Ta2Co6B (I4/mmm) by ML-DFT (r2SCAN) -> estimated band gap 0.00 eV
titanium indium nitride (Ti3InN2) (P6_3/mmc, hexagonal) by ML-r2SCAN, quasi-harmonic to first order -> mean linear thermal expansion at 300 K by r2SCAN 8.3 10⁻⁶/K
amorphous Hf81La19 oxynitride with 41% N by ML-r2SCAN+rVV10 (remark: a learned potential made the glass) -> Young's modulus 138 GPa
crystalline TaTiC2/amorphous ZrO2, with 7 O/nm² at the interface by ML-DFT (r2SCAN) (remark: a learned potential made the glass; this method failed a lab check) -> effective work function 3.70 eV